Calculated results with some random noise added

m-HfO2, nearest-neighbor pair of a copper interstitial and nitrogen in place of one oxygen atom; approximate HSE06 (remark: the host may rearrange around N_O–Cu_i(+6); N_O–Cu_i(+6) may not be converged; N_O–Cu_i(+5) may not be converged); +6/+5 thermodynamic level (from VBM) 0.65 eV